Calculated results with some random noise added

With approximate r2SCAN, we obtain for Be_i with charge +2 in HfO2 (Pca21) (polar orthorhombic) a rate-limiting migration barrier (along [0 0 1]) of 1.02 eV.

Calculations on the C_Si-F_i pair in alpha-quartz SiO2 with approximate HSE06 (remark: C_Si–F_i(+1) can rearrange into a lower defect; C_Si–F_i can rearrange into a lower defect; F_i(+1) can rearrange into a lower defect; F_i can rearrange into a lower defect) yield an energy released by the reaction C_Si(0) + F_i(+1) → C_Si–F_i(+1) of 2.15 eV.

Calculations on the B_Si-Ti_Hf pair in HfSiO4 (I41/amd) with approximate HSE06 yield a binding energy (positive if they attract) (between neutral defects) of 0.26 eV.

With approximate HSE06, we obtain for Ru in interstitial configuration in charge state +2 in GeO2 (α-quartz, unpaired electrons: 2) (remark: If the spin changes on the way, to 4 unpaired electrons, the barrier in r2SCAN could be as low as 0.44 eV; If the spin changes on the way, to 4 unpaired electrons, the barrier in HSE06 could be as low as 0.42 eV) an activation energy for migration (along [0 0 1]) of 0.93 eV.

With approximate HSE06, we obtain for the nearest-neighbour configuration of the C_O substitutional defect and an extra F atom between lattice sites in monoclinic ZrO2 (remark: C_O–F_i(0) can rearrange into a lower defect; the host may rearrange around C_O–F_i(0); C_O–F_i can rearrange into a lower defect; F_i can rearrange into a lower defect) a binding energy (positive if they attract) (C_O(+1) + F_i(-1) → C_O–F_i(0)) of 1.71 eV.

Calculations on the C_Ga substitutional defect immediately neighbouring an extra N atom between lattice sites in wurtzite GaN (P63mc) with approximate HSE06 yield a thermodynamic +1/0 level above the valence band of 1.15 eV.

With approximate HSE06, we obtain for the P_C-N_i complex in 4H-SiC (remark: N_i can rearrange into a lower defect) a binding energy (positive if they attract) (Fermi level at the conduction band's bottom) of 0.52 eV.

Calculations on S on Si's site next to interstitial Cl in diamond cubic Si (Fd-3m) with approximate HSE06 (remark: the host may rearrange around S_Si–Cl_i(-1); at or just beyond a band edge in HSE06) yield a (0/-1) level measured from the valence band maximum of 0.98 eV.